These calculated values have been blurred a little, so none is exact.

Approximate HSE06 hybrid DFT migration barrier in all three dimensions for Mg interstitial migration in ordered zinc-blende SiGe (#216, doubly positive): about 0.71 eV.
For the In0.5Al0.5As/InP(001) heterojunction, approximate HSE06 hybrid DFT gives the conduction band lineup (In0.5Al0.5As measured from InP) as about 0.32 eV.
In this work, the migration energy along [0 0 1] for Al migration by the interstitial mechanism in Ga2O3 (C2/m, β-phase, charge +3) at the approximate r2SCAN meta-GGA level is about 0.64 eV.
Turning to Pd interstitial migration in corundum Al2O3 (#167, net charge 0), the approximate HSE06 hybrid DFT 2D migration barrier in the (0 0 1) plane amounts to 1.40 eV.
Entry for single-layer MoTe2 on a Hf(10-10) electrode: approximate r2SCAN+rVV10 W_ad (unrelaxed) = about 1.2 J/m².
The predicted migration energy along [1 0 0] for Ru migration by the interstitial mechanism in GeO2 (P42/mnm, rutile, charge +2), using approximate r2SCAN meta-GGA, is 3.09 eV.
We report the approximate r2SCAN meta-GGA migration barrier in all three dimensions for Na interstitial migration in zinc-blende ZnSe (#216, singly positive) as about 0.77 eV.
With exchange and correlation described by approximate r2SCAN meta-GGA, the association energy (Ba_Hf[0] + Zr_Hf[0] -> (Ba_Hf–Zr_Hf)[0], positive = bound) for Ba on Hf's site next to Zr on Hf's site in monoclinic HfO2 (P21/c) (remark: the host may rearrange around Ba_Hf–Zr_Hf(0); the host may rearrange around Ba_Hf(0)) is about 0.18 eV.
The conduction band lineup (Cu2CdSnS4 measured from LaAlO3) obtained with approximate r2SCAN+rVV10 with HSE06 band edges for I-42m Cu2CdSnS4(001) on R-3c LaAlO3(01-12) is -2.4 eV.
The valence band lineup (BaSnO3 measured from KNbO3) for BaSnO3/KNbO3 on LaScO3(001), according to approximate dielectric-dependent hybrid + spin-orbit coupling, is -0.54 eV.
